Rough figures, taken from calculations and perturbed at random.

The E_seg at the most stable site for the Ag(K) alloy at 550 K, according to approximate r²SCAN, is -0.91 eV.
The value we adopt for the approximate PBE0 (0/+) donor level above the valence band of the Hf-Zr pair (Hf_{Al}–Zr_{Al}) in α-Al2O3 is about 6.1 eV.
For the Sr-Ti pair (Sr_{Hf}–Ti_{Hf}) in monoclinic HfO2 (P2_1/c), the (3-/2-) triple acceptor level below the conduction band at the approximate HSE level of theory is 1.5 eV.
We consider interstitial Mo diffusion in diamond-cubic Si (charge state 0) (remark: At the highest saddle the closed shell isn't the lowest electronic state; If the spin changes on the way, to 2 unpaired electrons, the barrier in r2SCAN could be as low as 2.26 eV; If the spin changes on the way, to 2 unpaired electrons, the barrier in HSE06 could be as low as 2.20 eV; If the spin changes on the way, to 4 unpaired electrons, the barrier in r2SCAN in the smaller cell could be as low as 2.32 eV), for which the approximate r²SCAN Em (3D) is 2.87 eV.
At the approximate HSE level, the impurity transfer energy from bulk InP to bulk In0.5Al0.5As for the Te-on-As or Te-on-P substitutional defect at the interface of In0.5Al0.5As on (001) InP (at a coverage of 1.43 × 10¹⁴ atoms cm⁻²) is 0.12 eV.
In this work, the association energy (Fermi level in the middle of the gap, positive if bound) for C on N's site next to Hf on Al's site in wurtzite AlN (P63mc) at the approximate HSE level is about 0.8 eV.
[approximate HSE] The metastable (-/0) acceptor level below the conduction band for the Sc-Sc pair (Sc_{Zr}–Sc_{Zr}) in baddeleyite (O2Zr) is 3.84 eV.
The change in the band offsets of Si0.75Ge0.25 relative to Si for Pb in place of Ge or Si at the interface of Si0.75Ge0.25 on Si(001) (1.69×10¹⁴ per cm²) (remark: the alloy is an ordered stand-in), according to approximate HSE, is about 0.01 eV.
The value we adopt for the approximate dielectric-dependent hybrid with spin–orbit coupling ΔEc (KNbO3 relative to SrZrO3) of the strontium zirconate–potassium niobate heterointerface, (001) orientation, at the in-plane lattice constant of SrSn0.75Ti0.25O3 (remark: this method failed a lab check: barrier for electrons) is -2.4 eV.
The approximate r²SCAN number for the energy of the highest-lying transition state in which the impurity atom moves of F migration by the vacancy mechanism in HfO2 (Pca21, polar orthorhombic, on O's site, paired with a vacancy of O, charge +3) (remark: The guest and the vacancy have formal charges of one sign, so they may repel, and be kept together only by the definition) is about 0.90 eV.
The approximate r²SCAN functional places the vacancy formation energy for W-vacancy-assisted migration of W-site Mn in bcc W at about 3.5 eV.
